Estimated by a model fitted to DFT

Task: estimate the estimated DFT-HSE06 result for the Cl–B complex (ClSi–BC) in 4H-SiC.
Answer: pair binding energy (neutral pair from neutral constituents, positive = bound) 3.44 eV